ML-HSE06 gives Ge3O5 (C2/c) an effective mass of holes of 1.7 m_0.
ML-r2SCAN+rVV10 gives P4/mmm Ba2Nb5O9(001) on Fm-3m LaBi(100) (remark: this method failed a lab check) an interfacial work of separation of 1.0 J/m^2.
ML-r2SCAN with HSE06's shift gives glassy Hf0.53Zr0.26Al0.21O1.895 (remark: a learned potential made the glass; this method failed a lab check) a predicted Tauc gap energy E_T of 5.4 eV.
ML-r2SCAN+rVV10 gives the Hf(0001)–single-layer SnO interface a work of adhesion W_adh for rigid separation of 1.6 J/m^2.
ML-r2SCAN predicts that Ta2Ru3Pd4 (C2/m) has a predicted E_g of 0.0 eV.
ML-r2SCAN+rVV10 predicts that glassy Ge46Sb46Se8 (remark: a learned potential made the glass) has a mass density (ρ) of 5.7 g/cm3.
ML-r2SCAN+rVV10 predicts that C12H12N2OS (Pc) has a heat of formation of -0.1 eV atom⁻¹.
ML-r2SCAN+rVV10 with HSE06 band edges predicts that the V(110)–single-layer α-In2Se3 (octahedral In down) interface (remark: this method failed a lab check) has an n-SBH of 0.4 eV.
ML-HSE06 predicts that BeCr(CO3)2 (P-1) has a predicted E_g of 3.6 eV.
ML-r2SCAN+rVV10 gives amorphous Hf53Ba37Ta10 oxide (remark: a learned potential made the glass) a formation energy of -3.5 eV atom⁻¹.
ML-r2SCAN gives glassy Hf0.66B0.25P0.09O1.92 (remark: a learned potential made the glass) a low-frequency dielectric constant of 13.
ML-r2SCAN predicts that the Ag–N exchange defect in La6N2Ag (Immm) (charge: 0) has a formation energy of a pair of neighbouring anti-site defects of 1.6 eV.